Surrogate-model predictions

Crystal & Symmetry & System & Method & Migration barrier [eV] \\
\hline
diamond-cubic carbon & - & migration of the Cu interstitial, +2 charge state & ML-r²SCAN & 0.69 \\
ZnSe & F-43m & W migration by the vacancy mechanism, zinc-blende, on Zn's site, paired with a vacancy of Zn, charge +2 & surrogate HSE06 & 2.06 \\
rutile titania & - & migration of the Mo interstitial, +2 charge state & estimated HSE06 & 1.73 \\
zinc-blende boron nitride & - & migration of the Be interstitial, +2 charge state & estimated r²SCAN & 1.81 \\
GaSb & F-43m & W migration by the vacancy mechanism, zinc-blende, on Ga's site, paired with a vacancy of Ga, charge -2 & surrogate r²SCAN & 1.98 \\
monoclinic zirconium oxide & - & migration of the Fe interstitial, +1 charge state & estimated r²SCAN & 2.67 \\
GeO2 & P3121 & As migration by the interstitial mechanism, α-quartz, charge +5 & surrogate HSE06 & 1.48 \\
garnet Y₃Al₅O₁₂ & - & C–vacancy pair moving on the O sublattice, neutral & ML-HSE06 & 2.09 \\
Y2O3 & Ia-3 & Ni migration by the interstitial mechanism, bixbyite, charge +1 & ML-estimated HSE06 & 0.97 \\
monoclinic hafnium dioxide & - & migration of the Si interstitial, +2 charge state & surrogate r²SCAN & 2.7 \\
zinc telluride & - & migration of the As interstitial, +1 charge state & ML-estimated HSE06 & 0.51 \\
fluorite-type calcium fluoride & - & migration of the As interstitial, +5 charge state & ML-predicted HSE06 & 2.63 \\
orthorhombic disilicon dinitride oxide & - & migration of the W interstitial, +1 charge state & surrogate r²SCAN & 0.85 \\
aluminum arsenide & - & O–vacancy pair moving on the As sublattice, +2 charge state & surrogate r²SCAN & 2.81 \\
4H-silicon carbide & - & Au–vacancy pair moving on the Si sublattice, -2 charge state & ML-estimated r²SCAN & 3.48 \\
rhombohedral lanthanum aluminum oxide & - & migration of the Ta interstitial, +5 charge state & ML-estimated r²SCAN & 3.49 \\
hexagonal lanthanum(III) oxide & - & As–vacancy pair moving on the O sublattice, -1 charge state & ML-estimated HSE06 & 2.18 \\
WSe2 & P63/mmc & Pd migration by the interstitial mechanism, bulk 2H, charge 0 & estimated r²SCAN & 1.05 \\
zircon-type ZrSiO₄ & - & S–vacancy pair moving on the O sublattice, +2 charge state & surrogate r²SCAN & 2.34 \\
GaN & P63mc & Se migration by the interstitial mechanism, wurtzite, charge +2 & ML-estimated r²SCAN & 1.17 \\
silicon & - & Br–vacancy pair moving on the Si sublattice, +1 charge state & ML-HSE06 & 2.13 \\
θ-aluminium oxide & - & migration of the Mn interstitial, +4 charge state & ML-estimated r²SCAN & 1.63 \\
zinc(II) oxide & - & Fe–vacancy pair moving on the Zn sublattice, neutral & ML-estimated HSE06 & 1.37 \\
CdTe & F-43m & Se migration by the vacancy mechanism, zinc-blende, on Te's site, paired with a vacancy of Te, charge 0 & ML-estimated r²SCAN & 1.66 \\